These calculated values have been blurred a little, so none is exact.

The value we adopt for the approximate DFT-r2SCAN segregation energy normalized by the number of defects of a (112̄4) grain boundary in ruthenium containing a monovacancy at its compressed site is -2.4 eV.
Using approximate HSE06 (Ansatz, on a learned potential's structure, mesh ang: 32), we find that the segregation energy normalized by the number of defects for the Cu Σ5(100) twist GB containing a vacancy at the expanded site is about -1.06 eV.
According to approximate DFT-r2SCAN, the segregation energy normalized by the number of defects for the Σ11(113) boundary of rhodium with N solute in interstice 1 equals about 0.00 eV.
Result for a Σ = 3 (111) boundary in molybdenum with N_Mo at the site of large free volume, approximate r2SCAN (VASP, on a learned potential's structure, cutoff ev: 450, mesh ang: 32, semicore: True) level, segregation energy normalized by the number of defects: about -2.56 eV.
Our approximate r2SCAN (Ansatz, relaxing) estimate of the segregation energy normalized by the number of defects for a Σ5(310) grain boundary in Cu with C in hole 1 and C in hole 3 and C for its roomy atom, in a 2-fold cell is about -1.04 eV.
Checked the approximate r2SCAN (Ansatz, on a learned potential's structure, cutoff ev: 600, mesh ang: 50) segregation energy normalized by the number of defects for a Σ27(115) grain boundary in Cu with O for its roomy atom, in a 3-fold cell and got about 0.09 eV.
For reference, the approximate LDA (VASP, on a learned potential's structure) segregation energy normalized by the number of defects for the Ru(101̄1) GB with C_i at site 3 and C_Ru at the small-volume site is -0.69 eV.
According to approximate DFT-r2SCAN, the segregation energy normalized by the number of defects for a Σ9(221) CSL boundary in Mo with C inserted interstitially at site 1 equals about -1.8 eV.
In the case of a Σ13(134) Cu grain boundary with O substituted at the loose site and a vacancy at the tight site, the segregation energy normalized by the number of defects from approximate DFT-r2SCAN is about -0.72 eV.
The segregation energy normalized by the number of defects obtained with approximate r2SCAN (Ansatz, on a learned potential's structure, mesh ang: 24) for a Σ3(111) grain boundary in W with C in hole 1 is about -2.2 eV.
For the segregation energy normalized by the number of defects of the Σ3(111) GB of Cu with O_i at site 3 and vacancies V_Cu at the loose site and the tight site (3× cell), approximate r2SCAN (Ansatz, relaxing) yields about -0.7 eV.
Approximate DFT-r2SCAN puts the segregation energy normalized by the number of defects for the C-segregated Σ11(332) GB of Cu (2× cell, interstitial position 1) at -0.88 eV.
Note on a 2× W Σ5(310) grain-boundary supercell with H inserted interstitially at site 1: segregation energy normalized by the number of defects with approximate DFT-r2SCAN is about -1.27 eV.
In this work, the segregation energy normalized by the number of defects for a Σ17(223) grain boundary in Ir with H at interstitial site 2, C at interstitial site 3, substitutional N at the loose site and substitutional P at the tight site at the approximate r2SCAN (VASP, on a learned potential's structure, coarse mesh) level is about -1.3 eV.
Approximate DFT-r2SCAN segregation energy normalized by the number of defects for a Σ19(116) grain boundary in Mo with C at interstitial site 1: -2.61 eV.
The segregation energy normalized by the number of defects for a Σ27(115) iridium grain boundary (second variant) with carbon occupying interstice 1, according to approximate DFT-r2SCAN, is -1.81 eV.
For a Σ3(111) grain boundary in Cu with O in hole 2, we find the approximate DFT-r2SCAN segregation energy normalized by the number of defects to be about -0.04 eV.
